Calculated results with some random noise added

Compound & Symmetry & Case & Functional & Remark & Result \\
\hline
wurtzite GaN & - & first-neighbour pair formed by one Be atom in an interstitial position and Cd substituting for Ga & approximate HSE06 & - & binding energy with the Fermi level at the conduction band's bottom 1.14 eV \\
hexagonal BN & - & Si_B-Si_B complex & approximate HSE06 & - & binding energy (positive if they attract) (Si_B(0) + Si_B(+1) → Si_B–Si_B(+1)) -0.03 eV \\
2H-AlN & - & B_Al substitution next to a vacant N site & approximate HSE06 & B_Al–v_N can rearrange into a lower defect & binding energy associated with B_Al(0) + v_N(+2) → B_Al–v_N(+2) 1.81 eV \\
monoclinic HfO2 & - & Lu on Hf's site next to Si on Hf's site & approximate HSE06 & - & binding energy for all-neutral constituents 0.47 eV \\
4H-SiC & - & vacancy on the Si sublattice paired with vanadium substituting for Si & approximate hybrid DFT (HSE06) & vanadium_Si–v_Si(-4) may not be converged; vanadium_Si–v_Si can rearrange into a lower defect; v_Si(-4) may not be converged; v_Si can rearrange into a lower defect & binding energy Eb (n-type limit, EF = Ec, energy released on pairing) -0.26 eV \\
β-Ga2O3 & C2/m & Hf-on-Ga substitution with N substituting for O as its nearest neighbour & approximate HSE06 & - & energy released by the reaction Hf_Ga(+1) + N_O(0) → Hf_Ga–N_O(+1) -0.55 eV \\
InGaZnO4 & P2/m & V_O defect with the In monovacancy as its nearest neighbour, an ordered alloy & approximate HSE06 & the host may rearrange around v_In(0) & E_B (neutral) 4.53 eV \\
2H-WSe2 & - & V_Se defect paired with the Se vacancy at nearest-neighbour distance & approximate HSE06 & - & pair binding energy for a Fermi level at mid-gap 0.55 eV \\
diamond-cubic Ge & Fd-3m & complex of nitrogen in place of one germanium atom and substitutional tin on the germanium sublattice & approximate HSE06 & - & binding energy of the pair in charge state 0 1.01 eV \\
β-Si3N4 & - & one Mg atom in place of a host Si atom with one Ge atom in place of a host Si atom as its nearest neighbour & approximate HSE06 & the host may rearrange around Ge_Si–Mg_Si(+1) & energy released by the reaction Ge_Si(0) + Mg_Si(0) + h⁺ → Ge_Si–Mg_Si(+1) -0.48 eV \\
cubic Y2O3 & Ia-3 & F substituting for O paired with an O vacancy & approximate HSE06 & F_O–v_O(-1) has rearranged away from the named sites & energy gain upon F_O(-1) + v_O(0) → F_O–v_O(-1) -0.73 eV \\
orthorhombic Si2N2O & - & N on O's site next to a vacancy of O & approximate HSE06 & - & binding energy (positive if they attract) (N_O(0) + v_O(+2) → N_O–v_O(+2)) -0.03 eV \\
bulk 2H-WS2 & - & Nb on W's site next to a vacancy of W & approximate HSE06 & - & binding energy (positive if they attract) (between neutral defects) 0.23 eV \\
low quartz (SiO2) & - & Sn substituting for Si and a single P atom replacing Si on neighbouring sites & approximate HSE06 & - & binding energy associated with P_Si(+1) + Sn_Si(0) → P_Si–Sn_Si(+1) -0.01 eV \\
α-Al2O3 & R-3c & N on O's site next to Si on Al's site & approximate HSE06 & - & neutral-state association energy 5.4 eV \\
zinc-blende GaAs & - & complex of As replacing a Ga atom and O at an As site & approximate HSE06 & the host may rearrange around O_As(-1) & fixed-charge binding energy for As_Ga(0) + O_As(-1) → As_Ga–O_As(-1) 1.23 eV \\